Within ML-r2SCAN meta-GGA, orthorhombic HfRuSi in Pnma is found to have a reflectivity at 650 nm of 50.8 %. orthorhombic NdYAu$_3$ in Cmcm was studied in ML-r2SCAN meta-GGA, where its reflectivity at 650 nm equals 64.9 %. Within ML-r2SCAN+rVV10, tetragonal AsBa in I4/mmm is found to have a reflectivity at 650 nm of 30.3 %. tetragonal LaCo$_2$B$_2$O in I4/mmm was studied in ML-r2SCAN meta-GGA, where its reflectivity at 650 nm equals 50.6 %.